ML-r²SCAN gives Ta8Nb (I4/mmm) a plasma frequency of 7.56 eV.

ML-r²SCAN predicts that TiSn3Sb2Pt18 (R3) has a plasma frequency of 1.84 eV.

ML-r²SCAN gives CaLaPt4 (F-43m) a plasma frequency of 4.27 eV.

ML-r²SCAN predicts that Ti5MnRh6 (P2/m) has a plasma frequency of 2.97 eV.

ML-r²SCAN gives MoCoIr2 (P-62m) a plasma frequency of 3.44 eV.

ML-r²SCAN predicts that Y2Ni5Al3 (Ibam) has a plasma frequency of 3.15 eV.

ML-r²SCAN gives Mg2SiPPt3 (Pmma) a plasma frequency of 4.20 eV.

ML-r²SCAN predicts that La4RhAl3 (Pmm2) has a plasma frequency of 2.48 eV.

ML-r²SCAN gives SrNiGe2Si (I4mm) a plasma frequency of 4.92 eV.

ML-r²SCAN gives La3Au8 (Immm) a plasma frequency of 3.69 eV.

ML-r²SCAN predicts that ScHf2NbNi8 (R3m) has a plasma frequency of 2.64 eV.

ML-r²SCAN gives Sr2In3Zn2 (C2/m) a plasma frequency of 4.35 eV.

ML-r²SCAN gives La2CdRuPt7Au (Amm2) a plasma frequency of 2.98 eV.

ML-r²SCAN gives Ca6La3Ir2Au19 (P-31m) a plasma frequency of 3.09 eV.

ML-r²SCAN predicts that Lu8Zr3Ti4Mn3Si6 (P4/mmm) has a plasma frequency of 1.81 eV.

ML-r²SCAN gives BaCoAu3 (P4/nmm) a plasma frequency of 2.95 eV.

ML-r²SCAN+rVV10 gives Ba2VAl (R3m) a plasma frequency of 1.68 eV.

ML-r²SCAN gives ZrNiAu (I4mm) a plasma frequency of 4.26 eV.

ML-r²SCAN predicts that ZrTcAgZn (F-43m) has a plasma frequency of 3.57 eV.

ML-r²SCAN gives Ni5Ta11O32 (Cmmm) a plasma frequency of 0.87 eV.

ML-r²SCAN predicts that Sr3Li10Ca2 (P6_3/mmc) has a plasma frequency of 3.21 eV.

ML-r²SCAN predicts that Ba9La3Mg2Ni2 (P-31c) has a plasma frequency of 1.39 eV.

ML-r²SCAN predicts that HfZrSnC (Pca2_1) has a plasma frequency of 4.42 eV.

ML-r²SCAN predicts that Ce5Al2 (Cmmm) has a plasma frequency of 2.01 eV.

ML-r²SCAN predicts that Sr6Al2Zn4Sn3 (Cmmm) has a plasma frequency of 2.52 eV.

ML-r²SCAN gives Sc10Ga3Sb3 (P-62m) a plasma frequency of 1.54 eV.

ML-r²SCAN gives LaRh4Zn6 (I-42m) a plasma frequency of 2.92 eV.

ML-r²SCAN gives Ta2CoGe12 (I-42m) a plasma frequency of 2.32 eV.

ML-r²SCAN+rVV10 gives Ag2InSnSe4 (I-42m) a plasma frequency of 2.22 eV.

ML-r²SCAN gives CaZnSn2 (P3m1) a plasma frequency of 2.53 eV.

ML-r²SCAN predicts that SrZr3Rh (P63/mmc) has a plasma frequency of 2.67 eV.

ML-r²SCAN gives Rh2GeBi (P2_1/c) a plasma frequency of 2.73 eV.